Estimates, from a fitted model

Columns: ML-estimated total thermal conductivity [W m⁻¹ K⁻¹]; ML-estimated bulk modulus B [GPa]; ML-estimated melting point [kelvin]; ML-estimated formation enthalpy per atom [eV per atom]; ML-estimated volume per atom [Å³]
Sr9Ge6N14 = 4.22 103 1685 -0.83 15.93
Al1.75Ga0.25O3 [R-3c] = 14.4 250 2055 -3.33 8.61
Cd4ErCr3O10 = 2.08 172 1878 -2.15 11.81
Ca2.92Tb1.08Bi3 = 1.29 42.0 1615 -1.02 31.5
Hf3Co4As4 [I-42m] = 3.79 167 1778 -0.74 14.76
CaLiSb = 2.97 38.6 1471 -1.03 24.5
ZnSnAs0.6P1.4 = 3.67 68 1124 -0.29 23.3
Na2NiS2O8 = 2.94 52 1097 -1.81 11.95
Mo(IO)2 [Cc] = 1.64 21.7 735 -1.18 25.5
Gd3NbO7 = 0.99 132 2280 -3.59 13.64
DyMg2Pb2 = 17.2 47.2 1140 -0.39 26.4
AlLa3Se7Ni = 0.94 54 1593 -1.70 25.1
Rb3Cu2As2F17 = 1.28 21.2 680 -2.41 15.26
In2SiO5 = 6.0 131 2012 -2.38 12.34
RbDySi2O6 [Pm-3m] = 2.27 82 1718 -3.25 14.78
Cu0.75Ag0.184Na0.016InTe2 = 1.73 40.0 994 -0.32 30.3
EuTeAl = 2.02 39.1 1571 -1.23 29.7
Sr3As8Sn3Ga2 = 1.40 50.0 1187 -0.62 26.2
Ga2Ni [Fddd] = 59 121 994 -0.34 14.36
RbYSe2 = 2.42 39.3 1703 -2.00 30.2
Pd3Se4 = 7.7 61 998 -0.31 20.2
Mn0.51Cd0.49Te = 2.05 37.3 1235 -0.49 32.4
K4SrAs2 [R-3m] = 1.02 18.6 1046 -0.66 37.0
P2S3 = 2.91 13.7 576 -0.25 23.1
SrAs = 2.12 45.8 1628 -1.20 30.7
LiLuSe2 = 2.67 46.0 1758 -1.87 22.4
NbN1.04C0.02 = 55 300 2765 -1.16 10.46
BaZr2O5 = 3.07 132 2483 -3.70 14.39
Na9Te6Bi = 0.66 21.0 1012 -0.88 30.9
Li4SiTe4 [Pbam] = 1.36 22.0 917 -0.83 26.5
CsAg2Br3 = 0.170 12.0 623 -1.03 32.8
CsK2FeCl6 = 1.04 17.7 774 -1.84 28.8